amorphous La-doped Al2O3 (19 cation % La); ML-r2SCAN+rVV10 (remark: a learned potential made the glass); density 3.94 g/cm³
Tl4La3PuS8 [R-3m]; ML-r2SCAN+rVV10 (remark: without LO-TO splitting); highest zone-center phonon 257 cm⁻¹